Estimates for ideal, clean interfaces

| Formula | Theory | Remark | W_sep [J/m2] |
|---|---|---|---|
| VNi3(001) [I4/mmm] on a SnO2(100) [P42/mnm] substrate | ML-r2SCAN+rVV10 | this method failed a lab check: work of separation | 3.94 |
| I-42m Cu2CdGeTe4(001) on P4mm BaTiO3(100) | ML-r2SCAN+rVV10 | - | 0.5 |